Machine-learning estimates, not calculations

Compound; Theory; Remark; Work of separation [J/m²]
TaNi2(001)/1T'-MoTe2(001) stack; surrogate r2SCAN+rVV10; -; 1.7
PaAs2(001)/RuB2(110) stack; surrogate r2SCAN+rVV10; -; 2.21
Mg3Sb2(0001)/c-BN(111)A stack; surrogate r2SCAN+rVV10; -; 1.72
Au(001) deposited on V2O5(001); surrogate r2SCAN+rVV10; this method failed a lab check: a work of adhesion's change between two substrates; 0.59
bcc W(111)/In(001) stack; surrogate r2SCAN+rVV10; -; 2.93
P-6m2 NbN(10-10) on P4/nmm BaHI(001); surrogate r2SCAN+rVV10; this method failed a lab check: work of separation; 0.29
Cmcm CaAg(001) on Fd-3m PrMg2(100); surrogate r2SCAN+rVV10; -; 1.52
Rh(001) deposited on WSi2(001); surrogate r2SCAN+rVV10; this method has passed no lab check, and failed one on pairs that react; 5.58
Ta2Ni(110)/Co2MnSn(100) stack; surrogate r2SCAN+rVV10; -; 5.21
YSe(100)/ScRh3(110) stack; surrogate r2SCAN+rVV10; -; 2.61
Ni3Sn4(001)/PdTe(0001) stack; surrogate r2SCAN+rVV10; -; 2.13
Pm-3m Pd3Sn(111) on Pnma YScO3(110); surrogate r2SCAN+rVV10; this method failed a lab check: work of separation; 1.02
Fe4N(111)/Rh2P(111) stack; surrogate r2SCAN+rVV10; -; 3.69
NbIr(101)/hexagonal CuAlO2(11-20) stack; surrogate r2SCAN+rVV10; this method failed a lab check: work of separation; 2.33
P63/mmc Ru2B3(10-10) on P-6m2 MoP(0001); surrogate r2SCAN+rVV10; -; 5.9
V3Sb(110)/Lu2O3(110) stack; surrogate r2SCAN+rVV10; this method failed a lab check: work of separation; 2.39
Ca2Pt3O8(0001)/B6As(0001) stack; surrogate r2SCAN+rVV10; -; 2.95
CuZn(110) on Ta2O5(111) (B-type pentoxide structure); surrogate r2SCAN+rVV10; this method failed a lab check: a work of adhesion's change between two substrates; 0.66
SmRh(111)/TmAu(111) stack; surrogate r2SCAN+rVV10; -; 3.41
P-6m2 WC(10-10) on Pnma Ru2Si(010); surrogate r2SCAN+rVV10; -; 4.86
TiTc(100)/BaSe(100) stack; surrogate r2SCAN+rVV10; this method failed a lab check: work of separation; 1.33
P2O5(100)/AlGaAs2(112) [zincblende (110)] stack; surrogate r2SCAN+rVV10; -; 0.24
Sr(001) on SrVO3(110) (cubic perovskite structure); surrogate r2SCAN+rVV10; this method has passed no lab check, and failed one on pairs that react; 1.61
Ta(100)/W5Si3(100) stack; surrogate r2SCAN+rVV10; -; 3.58
P6222 NbSi2(0001) on P63/mmc Ru(0001); surrogate r2SCAN+rVV10; -; 5.4
PtSb(10-10)/BAs(110) stack; surrogate r2SCAN+rVV10; this method failed a lab check: work of separation; 0.67
TiIr3(100)/HoTl(111) stack; surrogate r2SCAN+rVV10; -; 3.91
I4/mmm WSi2(101) on P6222 TaGe2(10-11); surrogate r2SCAN+rVV10; -; 2.72
NaYS2(0001)/InGaO3(0001) stack; surrogate r2SCAN+rVV10; -; 0.8
HfB2(10-11)/KBr(100) stack; surrogate r2SCAN+rVV10; this method failed a lab check: work of separation; 0.74
Pm-3m VTc(110) on Fm-3m NbN(100); surrogate r2SCAN+rVV10; -; 3.56
K2Te(111)/Ba3V2O8(0001) stack; surrogate r2SCAN+rVV10; -; 0.73